# Properties predicted by machine learning for materials that may not exist (not calculations)

formula	theory	remark	formation energy per atom (E_form) [eV/atom]
a-Y0.77Si0.13B0.1O0.63N0.63	ML-r2SCAN+rVV10	a learned potential made the glass	-2.60
a-Al0.76Si0.14B0.1O0.63N0.63	ML-r2SCAN+rVV10	a learned potential made the glass	-2.13
a-(Ta2O5)0.493(ZnO)0.284(HfO2)0.134(BaO)0.09	ML-r2SCAN+rVV10	a learned potential made the glass	-2.95
a-(SiO2)0.649(B2O3)0.196(P2O5)0.155	ML-r2SCAN+rVV10	a learned potential made the glass	-2.67
amorphous Ge18S41Te20In21	ML-r2SCAN+rVV10	a learned potential made the glass	-0.33
a-(SiO2)0.83(Al2O3)0.099(B2O3)0.07	ML-r2SCAN+rVV10	a learned potential made the glass	-2.93
a-Ge52Si10Te27Se11 (at.%)	ML-r2SCAN+rVV10	a learned potential made the glass	0.05
amorphous Al44Si36Hf20 oxide	ML-r2SCAN+rVV10	a learned potential made the glass	-3.20